| Formula | Symmetry | Theory | Result |
|---|---|---|---|
| BeSe8Zn7 | R3m | ML-HSE06 | ε_∞ 6.01 |
| magnesium selenide | I-43m | ML-r²SCAN | ε_elec from r2SCAN 4.03 |
| GeNa3Se2Te | P21/c | ML-r2SCAN and r2SCAN+rVV10 | ε_∞ 5.26 |
| Cu2Mg(AsO4)2 | P1 | ML-r2SCAN and HSE06 | ε_∞ 3.31 |